Surrogate-model predictions

Se(10-10) covered by GeSb2Te4(0001); ML-r²SCAN+rVV10; work of separation 0.23 J/m²
SrMg(100) covered by LaPd3(111); ML-r²SCAN+rVV10; work of separation 2.03 J/m²
ZnCl2(100) covered by ZnSb(001); ML-r²SCAN+rVV10; work of separation 0.67 J/m²
Au(111) on YB2(10−11) (aluminium diboride structure); ML-r²SCAN+rVV10 (remark: this method has passed no lab check, and failed one on pairs that react); work of separation 2.62 J/m²
Ce(001) on ZrC(110) (rock salt structure); ML-r²SCAN+rVV10 (remark: this method has passed no lab check, and failed one on pairs that react); work of separation 3.7 J/m²
SrSiO3(11-1) covered by InAs(110); ML-r²SCAN+rVV10; work of separation 0.63 J/m²
Zr5Si3(10-10) covered by HfB2(10-11); ML-r²SCAN+rVV10; work of separation 4.05 J/m²
MgO2H2(0001) covered by YGa2(11-20); ML-r²SCAN+rVV10 (remark: this method failed a lab check: work of separation); work of separation 0.59 J/m²
TlBiTe2(0001) covered by HfTe2(0001); ML-r²SCAN+rVV10 (remark: this method failed a lab check: work of separation); work of separation 0.27 J/m²
Bi2Te2Se(0001) covered by AgScSe2(10-10); ML-r²SCAN+rVV10; work of separation 0.28 J/m²
AcCl3(10-10) covered by Ta(110); ML-r²SCAN+rVV10 (remark: this method failed a lab check: work of separation); work of separation 0.72 J/m²
CuAu(101) on a B-terminated YB2(0001) (aluminium diboride structure) substrate; ML-r²SCAN+rVV10 (remark: this method has passed no lab check, and failed one on pairs that react); work of separation 3.74 J/m²